# ML estimates (not calculations)

With ML-r2SCAN, we obtain for the LuRe–Al2O3 interface (remark: a learned potential made the glass) a work of separation with slabs frozen at the interface geometry of 3.22 J/m2. Calculations on Zr3Nb on amorphous SiO2 with ML-r2SCAN (remark: a learned potential made the glass) yield a work of separation with slabs frozen at the interface geometry of 3.11 J/m2. Calculations on largely disordered Al on amorphous ZrO2 with 7 O/nm² between them with ML-r2SCAN (remark: a learned potential made the glass) yield a work of separation with slabs frozen at the interface geometry of 3.67 J/m2. With ML-r2SCAN, we obtain for the Ti3Ca–Al2O3 interface, interfacial oxygen 7 nm⁻² (remark: a learned potential made the glass) a work of separation with slabs frozen at the interface geometry of 2.33 J/m2. Calculations on the GaTa–Al2O3 interface with ML-r2SCAN (remark: a learned potential made the glass) yield a work of separation with slabs frozen at the interface geometry of 0.91 J/m2. Calculations on the Co3Al–Al2O3 interface with ML-r2SCAN (remark: a learned potential made the glass) yield a work of separation with slabs frozen at the interface geometry of 1.70 J/m2. Calculations on the largely disordered AuMo–Al2O3 interface with ML-r2SCAN (remark: a learned potential made the glass) yield a work of separation with slabs frozen at the interface geometry of 1.56 J/m2. With ML-r2SCAN, we obtain for the crystalline ScTaC2–Al2O3 interface, interfacial oxygen 7 nm⁻² (remark: a learned potential made the glass) a work of separation with slabs frozen at the interface geometry of 1.88 J/m2. With ML-r2SCAN, we obtain for the crystalline W3TaC4–Al2O3 interface, interfacial oxygen 2 nm⁻² (remark: a learned potential made the glass) a work of separation with slabs frozen at the interface geometry of 2.49 J/m2. With ML-r2SCAN, we obtain for the Tl3Hf–HfO2 interface (remark: a learned potential made the glass) a work of separation with slabs frozen at the interface geometry of 1.19 J/m2. With ML-r2SCAN, we obtain for the AgHf–Al2O3 interface (remark: a learned potential made the glass) a work of separation with slabs frozen at the interface geometry of 1.52 J/m2. With ML-r2SCAN, we obtain for the V3Be–SiO2 interface (remark: a learned potential made the glass) a work of separation with slabs frozen at the interface geometry of 2.35 J/m2. Calculations on the Hf3Ni–HfO2 interface with ML-r2SCAN (remark: a learned potential made the glass) yield a work of separation with slabs frozen at the interface geometry of 3.79 J/m2. With ML-r2SCAN, we obtain for the IrSb–ZrO2 interface (remark: a learned potential made the glass) a work of separation with slabs frozen at the interface geometry of 0.15 J/m2. With ML-r2SCAN, we obtain for the largely disordered La3Ni–HfO2 interface (remark: a learned potential made the glass) a work of separation with slabs frozen at the interface geometry of 3.57 J/m2. With ML-r2SCAN, we obtain for the Ir3Tc–Al2O3 interface (remark: a learned potential made the glass) a work of separation with slabs frozen at the interface geometry of 1.67 J/m2. With ML-r2SCAN, we obtain for the Ca3Pt–HfSiO4 interface (remark: a learned potential made the glass) a work of separation with slabs frozen at the interface geometry of 2.35 J/m2. Calculations on the largely disordered Y–Al2O3 interface with ML-r2SCAN (remark: a learned potential made the glass) yield a work of separation with slabs frozen at the interface geometry of 4.57 J/m2. With ML-r2SCAN, we obtain for the crystalline Ti3Ir–HfO2 interface (remark: a learned potential made the glass) a work of separation with slabs frozen at the interface geometry of 4.31 J/m2. Calculations on HfTl on amorphous ZrO2 with 2 O/nm² between them with ML-r2SCAN (remark: a learned potential made the glass) yield a work of separation with slabs frozen at the interface geometry of 3.17 J/m2. Calculations on the largely disordered Sr3Ag–ZrO2 interface with ML-r2SCAN (remark: a learned potential made the glass) yield a work of separation with slabs frozen at the interface geometry of 3.24 J/m2. Calculations on the crystalline SiPbC2–ZrO2 interface, interfacial oxygen 7 nm⁻² with ML-r2SCAN (remark: a learned potential made the glass) yield a work of separation with slabs frozen at the interface geometry of 2.85 J/m2. Calculations on the crystalline ScTiC2–ZrO2 interface, interfacial oxygen 7 nm⁻² with ML-r2SCAN (remark: a learned potential made the glass) yield a work of separation with slabs frozen at the interface geometry of 3.67 J/m2. With ML-r2SCAN, we obtain for the Au3Nb–ZrO2 interface, interfacial oxygen 7 nm⁻² (remark: a learned potential made the glass) a work of separation with slabs frozen at the interface geometry of 3.31 J/m2.